Surrogate-model predictions

Compound & Method & Remark & Result \\
\hline
TmTl(111) [Pm$\bar{3}$m] grown on ScSe(100) [Fm$\bar{3}$m] & surrogate r2SCAN+rVV10 & - & ideal work of separation (W$_{sep}$) 1.2 J/m² \\
CoAl(110) on Nb2O5(111) (B-type pentoxide structure) & surrogate r2SCAN+rVV10 & this method failed a lab check: a work of adhesion's change between two substrates & separation work 1.35 J/m² \\
P42/mnm CoGa3(100) on Fm-3m ThN(111) & surrogate r2SCAN+rVV10 & - & ideal work of separation (W$_{sep}$) 3.03 J/m² \\
Pm-3m MgAg(111) on Fd-3m LuIr2(111) & surrogate r2SCAN+rVV10 & - & ideal work of separation (W$_{sep}$) 2.88 J/m² \\
Ta$_2$B(001) [I4/mcm] grown on FeAl$_3$Si$_2$(001) [Pbcn] & surrogate r2SCAN+rVV10 & - & ideal work of separation (W$_{sep}$) 4.39 J/m² \\
Co$_3$O$_4$(110) [Fd$\bar{3}$m] grown on BiScO$_3$(010) [Cc] & surrogate r2SCAN+rVV10 & - & ideal work of separation (W$_{sep}$) 1.84 J/m² \\
R-3c InBO3(10-11) on P2/c ScNbO4(010) & surrogate r2SCAN+rVV10 & - & ideal work of separation (W$_{sep}$) 1.35 J/m² \\
Fd-3m LaRu2(110) on Pnma CoB(210) & surrogate r2SCAN+rVV10 & - & ideal work of separation (W$_{sep}$) 3.91 J/m² \\
P63/mmc MnAs(10-11) on Fm-3m Pd(100) & surrogate r2SCAN+rVV10 & - & ideal work of separation (W$_{sep}$) 3.19 J/m² \\
Ca$_4$Bi$_2$O(001) [I4/mmm] grown on LiCl(100) [Fm$\bar{3}$m] & surrogate r2SCAN+rVV10 & - & ideal work of separation (W$_{sep}$) 0.3 J/m² \\
CaCd$_2$As$_2$(0001) [P$\bar{3}$m1] grown on GaP(110) [F$\bar{4}$3m] & surrogate r2SCAN+rVV10 & - & ideal work of separation (W$_{sep}$) 0.7 J/m² \\
Mo$_2$B(211) [I4/mcm] grown on W(110) [Im$\bar{3}$m] & surrogate r2SCAN+rVV10 & - & ideal work of separation (W$_{sep}$) 5.94 J/m² \\
Fm-3m ThO2(110) on Fm-3m CdF2(110) & surrogate r2SCAN+rVV10 & - & ideal work of separation (W$_{sep}$) 2.23 J/m² \\
PdTe$_2$(0001) [P$\bar{3}$m1] grown on BaNbO$_3$(100) [Pm$\bar{3}$m] & surrogate r2SCAN+rVV10 & - & ideal work of separation (W$_{sep}$) 1.21 J/m² \\
Cmcm YGe(001) on Fm-3m K2Te(110) & surrogate r2SCAN+rVV10 & this method failed a lab check: work of separation & ideal work of separation (W$_{sep}$) 0.63 J/m² \\
Lu(10$\bar{1}$0) [P6$_3$/mmc] grown on PrAlO$_3$(01$\bar{1}$2) [R$\bar{3}$c] & surrogate r2SCAN+rVV10 & this method failed a lab check: work of separation & ideal work of separation (W$_{sep}$) 2.24 J/m² \\